Cs₃Ga₆As₅P₁₀O₄₈ in #68 by ML-DFT (r2SCAN) → ion-clamped dielectric constant 2.7
(100)-oriented CuHfF₆ surface in #2, from the bulk band edges by ML-DFT (r2SCAN) → E_vac − E_VBM 8.0 eV
HeBa₃As₈H₁₂O₁₅ in #2 by ML-r2SCAN and r2SCAN+rVV10 → low-frequency dielectric constant 7
C19H15N3OTe in P21 by ML-hybrid DFT (HSE06) → predicted band-gap energy 2.9 eV
RhIr₂Zn in #11 by ML-DFT (r2SCAN) → modulus of elasticity in shear 121 GPa
Mo₂GaC(101̄0) on top of BaS(100) by ML-r2SCAN+rVV10 with HSE06 band edges (remark: this method failed a lab check) → electron barrier height 0.8 eV
Hf₆Th₆SN₂O in #63 by ML-DFT (r2SCAN) → electron-phonon resistivity at 300 K 63 μΩ cm
Cs₅NaCe₂(SO₄)₆ in #12 by ML-r2SCAN+U (remark: without LO-TO splitting) → highest Γ-point phonon frequency 1244 cm^-1
Ge0.96875Sn0.03125/In0.375Ga0.625P on Ge(110) by ML-HSE06 + SOC (remark: this method failed a lab check) → conduction band offset (In₀.₃₇₅Ga₀.₆₂₅P relative to Ge₀.₉₆₈₇₅Sn₀.₀₃₁₂₅) 0.3 eV
Li₃V₅As₃O₁₈ in #62 by ML-r2SCAN+U → ΔH_f -2.1 eV per atom
PbHfO₃/KNb₀.₅Sb₀.₅O₃ (substrate: PrScO₃(001)) by an ML model of a dielectric-dependent hybrid + SOC (remark: this method failed a lab check) → valence band offset (PbHfO₃ relative to KNb₀.₅Sb₀.₅O₃) 1.1 eV
C₄H₈Br₂N₄Zn in #14 by ML-r2SCAN+rVV10 → hole eff. mass 6 mₑ
CaMo₂B₆ in #71 by ML-DFT (r2SCAN) → modulus of elasticity in shear 158 GPa
ScIr in contact with CdSe(0001̄) by ML-DFT (r2SCAN) → interfacial energy γ 0.0 J/m2
(112̄1)-oriented CaIrSn surface in #189 by ML-DFT (r2SCAN) → surface energy σ 1.0 J/m2
P solute in hcp Co at 600 K by ML-DFT (r2SCAN) → segregation free energy at grain boundaries (ΔF_seg) -0.8 eV